Output of a DFT surrogate for real and hypothetical materials (not simulated directly).

We ran ML-DFT (r2SCAN) on Au8Ag2Ga in C2/m and found that its interband ε2 at 1.25 eV is 17.6.

We ran ML-DFT (r2SCAN) on Sr6Mg2P in P21/c and found that its cohesive energy is 2.27 eV/atom.